Machine-learning estimates, not calculations

surrogate HSE06 predicts that the 1NN complex of C on the O sublattice with one W atom in place of a host Hf atom in monoclinic HfO2 (P21/c) has a neutral complex dissociation energy of 3.41 eV. ML-estimated HSE06 predicts that the N_Si-O_i pair in 4H-SiC (P63mc) has a fixed-charge binding energy (q = +1) of 1.4 eV.